Estimates for ideal, clean interfaces

TiN(001) on an Y-terminated YB2(11−21) substrate by ML-r²SCAN+rVV10 (remark: this method has passed no lab check, and failed one on pairs that react) → separation work 1.24 J m⁻²
CoAl(111)/NiGe(001) junction by ML-r²SCAN+rVV10 → ideal work of separation (W_sep) 3.81 J m⁻²
ScPt(110)/TaNi2(112) junction by ML-r²SCAN+rVV10 → ideal work of separation (W_sep) 3.45 J m⁻²
NbTe4(110)/TaB(111) junction by ML-r²SCAN+rVV10 → ideal work of separation (W_sep) 1.72 J m⁻²
Nb21S8(100)/Rh(110) junction by ML-r²SCAN+rVV10 → ideal work of separation (W_sep) 4.42 J m⁻²
Ti2O(10-10)/InF3(11-20) junction by ML-r²SCAN+rVV10 (remark: this method failed a lab check: work of separation) → ideal work of separation (W_sep) 4.07 J m⁻²
ZrTe2(0001)/BeS(110) junction by ML-r²SCAN+rVV10 (remark: this method failed a lab check: work of separation) → ideal work of separation (W_sep) 0.25 J m⁻²
Ni3Sn4(100)/BaMoO3(100) junction by ML-r²SCAN+rVV10 → ideal work of separation (W_sep) 1.92 J m⁻²
V(100)/InGaSb2(100) [zincblende (110)] junction by ML-r²SCAN+rVV10 (remark: this method failed a lab check: work of separation) → ideal work of separation (W_sep) 2.44 J m⁻²
I4/mmm Pt2Si(100) on I4/mmm TaNi2(001) by ML-r²SCAN+rVV10 → ideal work of separation (W_sep) 3.87 J m⁻²
NiGe(101)/LaBr3(10-10) junction by ML-r²SCAN+rVV10 (remark: this method failed a lab check: work of separation) → ideal work of separation (W_sep) 0.42 J m⁻²
wurtzite CuI(10-10)/K2SnCl6(111) junction by ML-r²SCAN+rVV10 → ideal work of separation (W_sep) 0.2 J m⁻²
R32 Ni3S2(01-12) on Pm-3m ZrRu(111) by ML-r²SCAN+rVV10 → ideal work of separation (W_sep) 3.66 J m⁻²
C2/c Ta6S(001) on P-6m2 WC(10-11) by ML-r²SCAN+rVV10 → ideal work of separation (W_sep) 4.69 J m⁻²
Ni3C(01-12)/PdCu3(110) junction by ML-r²SCAN+rVV10 → ideal work of separation (W_sep) 3.9 J m⁻²
Pm-3m TiTc(110) on Pca21 HfO2(110) by ML-r²SCAN+rVV10 (remark: this method failed a lab check: work of separation) → ideal work of separation (W_sep) 2.34 J m⁻²
FePd(001)/Ni2In3(01-11) junction by ML-r²SCAN+rVV10 → ideal work of separation (W_sep) 3.03 J m⁻²
Co2MnGe(100)/MgAu(111) junction by ML-r²SCAN+rVV10 → ideal work of separation (W_sep) 2.82 J m⁻²
Ru(0001)/LiZnN(110) junction by ML-r²SCAN+rVV10 (remark: this method failed a lab check: work of separation) → ideal work of separation (W_sep) 2.57 J m⁻²
Ag(111)/ScCl3(0001) junction by ML-r²SCAN+rVV10 (remark: this method failed a lab check: work of separation) → ideal work of separation (W_sep) 0.33 J m⁻²
PdAs2(111)/Al4C3(0001) junction by ML-r²SCAN+rVV10 (remark: this method failed a lab check: work of separation) → ideal work of separation (W_sep) 1.36 J m⁻²
Pm-3m LuMg(100) on Fm-3m Co2FeGa(100) by ML-r²SCAN+rVV10 → ideal work of separation (W_sep) 4.07 J m⁻²
Fm-3m Rh2P(111) on I41/a CaZnF4(112) by ML-r²SCAN+rVV10 (remark: this method failed a lab check: work of separation) → ideal work of separation (W_sep) 0.77 J m⁻²
Ti(0001) on MgF2(100) (rutile structure) by ML-r²SCAN+rVV10 (remark: this method failed a lab check: a work of adhesion's change between two substrates) → separation work 0.98 J m⁻²
TaN(11-20) [P-6m2]/TmAu(111) junction by ML-r²SCAN+rVV10 → ideal work of separation (W_sep) 3.21 J m⁻²
NbSi2(10-10)/LiTl(100) junction by ML-r²SCAN+rVV10 → ideal work of separation (W_sep) 1.93 J m⁻²
Be(0001) on a Ni2Si(210) substrate by ML-r²SCAN+rVV10 (remark: this method has passed no lab check, and failed one on pairs that react) → separation work 3.78 J m⁻²
F-43m BAs(110) on I4/mcm SrS2(112) by ML-r²SCAN+rVV10 → ideal work of separation (W_sep) 0.73 J m⁻²
Co2FeAl(100)/Ti2GaC(0001) junction by ML-r²SCAN+rVV10 → ideal work of separation (W_sep) 4.86 J m⁻²
TaRu(101)/PdS(001) junction by ML-r²SCAN+rVV10 (remark: this method failed a lab check: work of separation) → ideal work of separation (W_sep) 3.37 J m⁻²
BaPd(010)/CrO2(101) junction by ML-r²SCAN+rVV10 → ideal work of separation (W_sep) 2.28 J m⁻²
P213 PtAl(111) on P-3m1 PtTe2(0001) by ML-r²SCAN+rVV10 → ideal work of separation (W_sep) 1.73 J m⁻²